ML-DFT-r2SCAN predicts that Na2PaSbO6 in R-3 has an E_form of -2.55 eV atom⁻¹.
ML-r2SCAN+rVV10 gives monoclinic I4SnSr4 in C2/m, No. 12 an E_form of -1.57 eV atom⁻¹.
ML-r2SCAN+rVV10 gives CsKSc2S4 in Pmna an effective mass (holes) of 0.95 m_0.
ML-r2SCAN+rVV10 predicts that a CoAl(110) coating on SrO(110) (rock salt type) (remark: this method failed a lab check) has a work of separation of 1.49 J/m2.
ML-r2SCAN+rVV10 gives the TaFeS4 bilayer (remark: this method failed a lab check) a work of separation of 0.339 J/m2.
ML-DFT-HSE06 gives monoclinic Nd2PbSe8Si2 in C2/c, No. 15 (remark: 4f levels left out) an estimated electronic band gap of 2.54 eV.
ML-r2SCAN+rVV10 predicts that La4AuPd in P4/mmm has an E_form of -0.54 eV atom⁻¹.
ML-r2SCAN+rVV10 predicts that the ML ZrNCl/Ti(10-11) interface has an unrelaxed W_sep of 1.54 J/m2.